Estimated by a model fitted to DFT

a film of orthorhombic Sr₂Si(001) on orthorhombic TlF(100) was studied in ML-estimated r2SCAN+rVV10, where its W_sep equals 0.5 J/m2.
the Ce(001)/MgB₂(101̄1) (aluminium diboride structure) interface was studied in ML-estimated r2SCAN+rVV10 (remark: this method has passed no lab check, and failed one on pairs that react), where its W_sep equals 2.71 J/m2.
Within ML-estimated r2SCAN+rVV10, a film of tetragonal TiAl(101) on hexagonal TaSi₂(0001) is found to have a W_sep of 4.41 J/m2.
Within ML-estimated r2SCAN+rVV10, Fm-3m Fe3Al(100) on F-43m TiNiSn(100) (remark: this method failed a lab check: work of separation) is found to have a W_sep of 3.43 J/m2.
Within ML-estimated r2SCAN+rVV10, a film of cubic ZrC(100) on cubic Si(111) (remark: this method failed a lab check: work of separation) is found to have a W_sep of 2.85 J/m2.
Within ML-estimated r2SCAN+rVV10, Fd-3m ZrW2(111) on Pm-3m TmIn3(100) is found to have a W_sep of 3.68 J/m2.
a film of trigonal Ti₆O(0001) on GaSe(0001) (P6̄m2) was studied in ML-estimated r2SCAN+rVV10 (remark: this method failed a lab check: work of separation), where its W_sep equals 2.11 J/m2.
Within ML-estimated r2SCAN+rVV10, a film of orthorhombic Y₃Ge₅(001) on cubic Pt(100) is found to have a W_sep of 4.76 J/m2.
Within ML-estimated r2SCAN+rVV10, Pnna GeAsSe(001) on Fm-3m PrN(100) is found to have a W_sep of 0.53 J/m2.
a film of rhombohedral PtCoO₂(011̄2) on tetragonal VNi₃(112) was studied in ML-estimated r2SCAN+rVV10, where its W_sep equals 3.27 J/m2.
a film of hexagonal VB₂(101̄1) on rhombohedral NiS(112̄0) was studied in ML-estimated r2SCAN+rVV10, where its W_sep equals 1.97 J/m2.
Within ML-estimated r2SCAN+rVV10, a film of cubic Ir(111) on monoclinic TaSb₂(101̄) is found to have a W_sep of 2.67 J/m2.
a film of orthorhombic NiGe(101) on trigonal AgScSe₂(101̄0) was studied in ML-estimated r2SCAN+rVV10 (remark: this method failed a lab check: work of separation), where its W_sep equals 1.48 J/m2.
a film of rhombohedral CrI₃(0001) on trigonal MgAl₂C₂(0001) was studied in ML-estimated r2SCAN+rVV10, where its W_sep equals 0.48 J/m2.
Within ML-estimated r2SCAN+rVV10, a film of rhombohedral BaNiF₆(112̄0) on tetragonal ScVO₄(100) is found to have a W_sep of 0.37 J/m2.
a film of hexagonal Hf(101̄1) on orthorhombic Li₂PdO₂(001) was studied in ML-estimated r2SCAN+rVV10 (remark: this method failed a lab check: work of separation), where its W_sep equals 4.02 J/m2.
the CuAu(101)/MgWO₄(010) (wolframite structure) interface was studied in ML-estimated r2SCAN+rVV10 (remark: this method failed a lab check: a work of adhesion's change between two substrates), where its W_sep equals 0.64 J/m2.
Within ML-estimated r2SCAN+rVV10, a film of trigonal Ta₂C(011̄1) on rhombohedral PtCoO₂(011̄2) is found to have a W_sep of 3.34 J/m2.
a film of orthorhombic Bi₂GeO₅(100) on hexagonal ZnO(112̄0) was studied in ML-estimated r2SCAN+rVV10, where its W_sep equals 2.14 J/m2.
Within ML-estimated r2SCAN+rVV10, the Be(0001)/MoC(101̄1) (tungsten carbide structure) interface (remark: this method has passed no lab check, and failed one on pairs that react) is found to have a W_sep of 3.95 J/m2.
a film of cubic PdAs₂(110) on cubic LaPb₃(110) was studied in ML-estimated r2SCAN+rVV10, where its W_sep equals 1.7 J/m2.
Pm-3m Ni3Si(100) on Fm-3m KBr(100) was studied in ML-estimated r2SCAN+rVV10 (remark: this method failed a lab check: work of separation), where its W_sep equals 0.62 J/m2.
I4/mmm Gd2BiO2(001) on I4/mmm TiGa3(001) was studied in ML-estimated r2SCAN+rVV10, where its W_sep equals 2.51 J/m2.
Pm-3m MgAg(110) on Pm-3m CoAl(110) was studied in ML-estimated r2SCAN+rVV10, where its W_sep equals 2.77 J/m2.
Within ML-estimated r2SCAN+rVV10, a film of hexagonal Zr₅Ge₃(0001) on trigonal La₂O₂Se(0001) (remark: this method failed a lab check: work of separation) is found to have a W_sep of 1.73 J/m2.
Pm-3m ZrIr3(111) on P4/mmm FePt(001) was studied in ML-estimated r2SCAN+rVV10, where its W_sep equals 4.85 J/m2.
Within ML-estimated r2SCAN+rVV10, a film of orthorhombic GeF₂(101) on rhombohedral Ba₃Nb₂O₈(0001) is found to have a W_sep of 0.79 J/m2.
Pm-3m TiRe(110) on Pnma NaMgF3(010) was studied in ML-estimated r2SCAN+rVV10 (remark: this method failed a lab check: work of separation), where its W_sep equals 0.87 J/m2.
Within ML-estimated r2SCAN+rVV10, a film of trigonal Ti₂O(011̄1) on tetragonal MnPt(001) is found to have a W_sep of 3.39 J/m2.
P213 PtAl(110) on Pnma Ca3SiO(001) was studied in ML-estimated r2SCAN+rVV10 (remark: this method failed a lab check: work of separation), where its W_sep equals 2.49 J/m2.
Within ML-estimated r2SCAN+rVV10, the Sc(0001)/C(110) (diamond structure) interface (remark: this method failed its lab check) is found to have a W_sep of 5.26 J/m2.
a film of orthorhombic AuSn₄(010) on hexagonal Hf(0001) was studied in ML-estimated r2SCAN+rVV10, where its W_sep equals 2.99 J/m2.